Estimated by a model fitted to DFT

ML-estimated r2SCAN+rVV10 predicts that Ta2Se3(10-1) covered by ScPd3(110) has a work per unit area to separate the interface into two free surfaces of 1.53 J m-2. ML-estimated r2SCAN+rVV10 gives OsSb2(101) covered by BaHI(001) a work per unit area to separate the interface into two free surfaces of 0.51 J m-2. ML-estimated r2SCAN+rVV10 predicts that Sb2Te(0001) covered by Ti2O(01-11) has a work per unit area to separate the interface into two free surfaces of 1.65 J m-2. ML-estimated r2SCAN+rVV10 predicts that Pt(001) on top of Sr-terminated SrHfO3(010) (remark: this method failed a lab check: a work of adhesion's change between two substrates) has a reversible work per unit area to separate the interface into two free surfaces of 1.5 J m-2.